Surrogate-model predictions

surrogate r2SCAN+rVV10 gives a P-3m1 Ni2In3(10-10)/I41md TaP(001) stack a work of separation of 3.71 J/m2.
surrogate r2SCAN+rVV10 predicts that an I4/mcm Mo2B(001)/Fm-3m Ag(110) stack has a work of separation of 2.74 J/m2.
surrogate r2SCAN+rVV10 predicts that a P3221 CaIr2P2(10-10)/P213 OsSi(100) stack has a work of separation of 3.49 J/m2.
surrogate r2SCAN+rVV10 gives Pm-3m HoTl(100) on R-3m GeSb2Te4(0001) (remark: this method failed a lab check: work of separation) a work of separation of 2.17 J/m2.
surrogate r2SCAN+rVV10 gives a Fd-3m LiGa(110)/Fm-3m CaF2(110) stack (remark: this method failed a lab check: work of separation) a work of separation of 0.77 J/m2.
surrogate r2SCAN+rVV10 gives an I-43d Y2C3(110)/Fm-3m HfN(100) stack a work of separation of 2.05 J/m2.
surrogate r2SCAN+rVV10 gives the Sc(0001)/YF3(010) (β-YF3 structure) interface (remark: this method failed a lab check: a work of adhesion's change between two substrates) a work of separation of 1 J/m2.
surrogate r2SCAN+rVV10 gives a Cmc21 Si2N2O(100)/I41/amd ScPO4(110) stack a work of separation of 1.93 J/m2.
surrogate r2SCAN+rVV10 gives a P4/nmm ZrS(001)/I-42d CuBS2(101) stack (remark: this method failed a lab check: work of separation) a work of separation of 0.65 J/m2.
surrogate r2SCAN+rVV10 gives Pmn21 Cu2CdSiS4(110) on P63/mmc MnTe(10-12) a work of separation of 0.5 J/m2.
surrogate r2SCAN+rVV10 gives Pm-3m ZrIr3(100) on P-3m1 La2O3(0001) (remark: this method failed a lab check: work of separation) a work of separation of 1.69 J/m2.
surrogate r2SCAN+rVV10 gives a Pm-3m HfIr3(111)/Pm-3m SmRh(111) stack a work of separation of 3.99 J/m2.